Machine-learning estimates for materials that may not exist (not calculations)

ML-r²SCAN run on cubic Ni₂IrGe [No. 225], (221) facet finished: E_vac − E_F = 4.83 eV
ML-r²SCAN run on rhombohedral Mg₄Pt₂Ag [No. 166] finished: bulk elastic modulus = 89 GPa